Surrogate-model predictions for real and hypothetical materials:

Within ML-r2SCAN+rVV10 with HSE06 band edges, the fcc Cu(111)/orthorhombic PdSe2(001) interface (remark: this method failed a lab check) is found to have a ΦBn of 0.30 eV. Within ML-r2SCAN+rVV10 with HSE06 band edges, Pm-3m PrCd(110) on P63/mmc LiO(11-20) (remark: this method failed a lab check; 4f levels left out) is found to have a ΦBn of 0.97 eV. the CsCl-type NdHg(100)/orthorhombic BaSiO3(001) interface was studied in ML-r2SCAN+rVV10 with HSE06 band edges (remark: this method failed a lab check; 4f levels left out), where its ΦBn equals 0.75 eV. the cubic LaNi2(111)/γ-Bi2MoO6(120) interface was studied in ML-r2SCAN+rVV10 with HSE06 band edges (remark: this method failed a lab check), where its ΦBn equals 0.09 eV. Within ML-r2SCAN+rVV10 with HSE06 band edges, the cubic ZrRu(100)/rhombohedral BaTiO3(11-20) interface (remark: this method failed a lab check) is found to have a ΦBn of 0.24 eV. Within ML-r2SCAN+rVV10 with HSE06 band edges, Fm-3m Pt(100) on R-3m CuAlO2(01-12) (remark: this method failed a lab check) is found to have a ΦBn of 2.10 eV. the trigonal ZrTe2(0001)/monoclinic HgCdO2(11-1) interface was studied in ML-r2SCAN+rVV10 with HSE06 band edges (remark: this method failed a lab check), where its ΦBn equals 0.77 eV. Within ML-r2SCAN+rVV10 with HSE06 band edges, the cubic HoTl(110)/cubic BeSe(111)A interface (remark: this method failed a lab check; 4f levels left out) is found to have a ΦBn of 1.17 eV. the bcc Li(111)/rhombohedral GeSb2Te4(0001) interface was studied in ML-r2SCAN+rVV10 with HSE06 band edges (remark: this method failed a lab check), where its ΦBn equals -0.13 eV. the rhombohedral PtTe(0001)/cubic RbI(100) interface was studied in ML-r2SCAN+rVV10 with HSE06 band edges (remark: this method failed a lab check), where its ΦBn equals 3.18 eV. the hexagonal Pd2Ge(10-10)/zinc-blende BeTe(110) interface was studied in ML-r2SCAN+rVV10 with HSE06 band edges (remark: this method failed a lab check), where its ΦBn equals 1.60 eV. the cubic LaSn3(100)/tetragonal FeF2(101) interface was studied in ML-r2SCAN+rVV10 with HSE06 band edges (remark: this method failed a lab check), where its ΦBn equals 1.81 eV. P6/mmm LaGa2(10-12) on C2/c CaGa4O7(110), fit 2 was studied in ML-r2SCAN+rVV10 with HSE06 band edges (remark: this method failed a lab check), where its ΦBn equals 0.31 eV. Fm-3m Ag(100) on R-3m CuRhO2(01-12) was studied in ML-r2SCAN+rVV10 with HSE06 band edges (remark: this method failed a lab check), where its ΦBn equals 1.15 eV. the L21 Co2FeAl(110)/tetragonal WO3(001) interface was studied in ML-r2SCAN+rVV10 with HSE06 band edges (remark: this method failed a lab check), where its ΦBn equals -0.77 eV. Within ML-r2SCAN+rVV10 with HSE06 band edges, the cubic TiRu(111)/trigonal CaZn2As2(10-11) interface (remark: this method failed a lab check) is found to have a ΦBn of 0.69 eV. Within ML-r2SCAN+rVV10 with HSE06 band edges, P63/mmc Re(0001) on P63/mmc MoS2(0001) (remark: this method failed a lab check) is found to have a ΦBn of 0.58 eV. the monoclinic MoO2(10-1)/rock-salt LiF(100) interface was studied in ML-r2SCAN+rVV10 with HSE06 band edges (remark: this method failed a lab check), where its ΦBn equals 5.58 eV. Within ML-r2SCAN+rVV10 with HSE06 band edges, the δ-Ni2Si(100)/orthorhombic Ag5SbS4(010) interface (remark: this method failed a lab check) is found to have a ΦBn of 0.79 eV. Within ML-r2SCAN+rVV10 with HSE06 band edges, the hexagonal TaS2(0001)/orthorhombic LaYO3(100) interface (remark: this method failed a lab check) is found to have a ΦBn of 4.88 eV. the hexagonal Ta2AlC(0001)/tetragonal BiOF(001) interface was studied in ML-r2SCAN+rVV10 with HSE06 band edges (remark: this method failed a lab check), where its ΦBn equals 0.70 eV. the C40 NbGe2(10-10)/monoclinic V2O5(001) interface was studied in ML-r2SCAN+rVV10 with HSE06 band edges (remark: this method failed a lab check), where its ΦBn equals 0.26 eV. Within ML-r2SCAN+rVV10 with HSE06 band edges, Fm-3m Co2FeAl(110) on P-4m2 HgCdTe2(001) [zincblende (100)] (remark: this method failed a lab check) is found to have a ΦBn of -0.26 eV. the hexagonal YGa2(10-11)/trigonal CaMg2Bi2(10-11) interface was studied in ML-r2SCAN+rVV10 with HSE06 band edges (remark: this method failed a lab check), where its ΦBn equals 0.63 eV.